Properties predicted by machine learning for possibly hypothetical materials

Task: estimate the ML-r2SCAN meta-GGA result for La<sub>3</sub>Ca<sub>2</sub>N<sub>6</sub> (I4/mmm, #139).
Answer: electrical resistivity at 300 K 88 μΩ-cm

Task: estimate the ML-r2SCAN meta-GGA result for YCu2 on ZnS(110).
Answer: interfacial energy -1.36 J/m^2

Q: What does ML-r2SCAN meta-GGA give for the (10-10) surface of Ba<sub>3</sub>MgGe<sub>2</sub> (P-62m, #189)?
A: The γ<sub>surf</sub> is 0.51 J/m^2.

Q: What does ML-r2SCAN meta-GGA give for MgSnSbP (I2<sub>1</sub>2<sub>1</sub>2<sub>1</sub>, #24)?
A: The average LTC at 300 K excluding isotope scattering, from r2SCAN Boltzmann transport calculations is 7.9 W/mK.